Estimated by a model fitted to DFT

Hf diffusing interstitially in CdTe (F4̄3m) (zinc-blende, q = +3) was studied in ML-DFT-r2SCAN, where its migration barrier equals 1.31 eV.
Within ML-predicted DFT-HSE06, N migration by the interstitial mechanism in HfO2 (P21/c) (monoclinic, charge +1) is found to have a migration barrier of 2.61 eV.
Within estimated DFT-r2SCAN, Sn diffusing interstitially in In₂O₃ (Ia3̄) (bixbyite, q = +2) is found to have a migration barrier of 1.42 eV.
Se diffusing interstitially in TiO₂ (I4₁/amd) (anatase, q = +2) was studied in ML-predicted DFT-r2SCAN, where its migration barrier equals 1.19 eV.
Zn diffusing interstitially in C (Fd3̄m) (diamond-cubic, q = +2) was studied in estimated DFT-HSE06, where its migration barrier equals 1.34 eV.
Within estimated DFT-r2SCAN, Zn diffusing interstitially in Si₂N₂O (Cmc2₁) (orthorhombic, q = +1) is found to have a migration barrier of 0.51 eV.
Within ML-DFT-r2SCAN, O migration by the interstitial mechanism in AlAs (F-43m) (zinc-blende, charge 0) is found to have a migration barrier of 2.06 eV.
Within surrogate DFT-HSE06, vacancy-mediated N diffusion on the C sublattice in SiC (P6₃mc) (4H, q = +1) is found to have a migration barrier of 3.93 eV.
Within surrogate DFT-r2SCAN, Te migration by the vacancy mechanism in GaP (F-43m) (zinc-blende, on P's site, paired with a vacancy of P, charge 0) is found to have a migration barrier of 3.18 eV.
B migration by the interstitial mechanism in Ga2O3 (C2/m) (β-phase, charge +1) was studied in ML-DFT-r2SCAN, where its migration barrier equals 1.36 eV.
Within ML-DFT-r2SCAN, W migration by the interstitial mechanism in ZnS (F-43m) (zinc-blende, charge 0) is found to have a migration barrier of 1.16 eV.
Within estimated DFT-r2SCAN, Pt diffusing interstitially in ZrSiO₄ (I4₁/amd) (zircon-type, q = +2) is found to have a migration barrier of 1.06 eV.
Hf diffusing interstitially in YOF (R3̄m) (rhombohedral, q = +2) was studied in ML-estimated DFT-r2SCAN, where its migration barrier equals 2.14 eV.
H migration by the interstitial mechanism in SiO2 (P3221) (α-quartz, charge +1) was studied in surrogate DFT-r2SCAN, where its migration barrier equals 0.41 eV.
Within ML-DFT-r2SCAN, vacancy-mediated As diffusion on the C sublattice in TiC (Fm3̄m) (rock-salt) is found to have a migration barrier of 4.39 eV.
Within ML-predicted DFT-HSE06, vacancy-mediated Cl diffusion on the O sublattice in ZrO₂ (P2₁/c) (monoclinic, q = -1) is found to have a migration barrier of 3.05 eV.